Li2PtSb (space group F-43m), neutral Pt vacancy, Pt-rich by ML-r2SCAN -> energy of formation 1.12 eV
Na2ZnSnS4 (space group Pc), neutral S vacancy, S-rich by ML-r2SCAN -> energy of formation 1.87 eV
Nb3 O8 Rb1 (space group P2_1/m, No. 11), neutral missing O atom, O-rich limit by ML-r2SCAN -> energy of formation 5.19 eV
Sb2 Sr9 Te6 (space group P-31m, No. 162), neutral missing Te atom, Te-rich limit by ML-r²SCAN+rVV10 -> energy of formation 4.49 eV
O6 Sr1 Ta2 (space group C2/m, No. 12), neutral missing O atom, O-rich limit by ML-r2SCAN -> energy of formation 6.31 eV
Sn2 Ti1 (space group P6/mmm, No. 191), neutral missing Ti atom, Ti-rich limit by ML-r2SCAN -> energy of formation 1.11 eV
La1 Ni1 Sb2 (space group I4/mmm, No. 139), neutral missing Sb atom, Sb-rich limit by ML-r²SCAN+rVV10 -> energy of formation 1.56 eV
K1 O24 Rh4 Sr7 Ta4 (space group P1, No. 1), neutral missing O atom, O-rich limit by ML-r2SCAN -> energy of formation 3.62 eV
Zr2Zn (space group I4/mmm), neutral Zr vacancy, Zr-rich by ML-r2SCAN -> energy of formation 2.22 eV
Cr5Se6 (space group P-31c), neutral Se vacancy, Se-rich by ML-r2SCAN -> energy of formation 2.54 eV
O23 Sc6 Se2 Si3 Te2 (space group C2/c, No. 15), neutral missing O atom, O-rich limit by ML-r2SCAN -> energy of formation 2.85 eV
ZrGe2O (space group Cmmm), neutral Zr vacancy, Zr-rich by ML-r2SCAN -> energy of formation 4.67 eV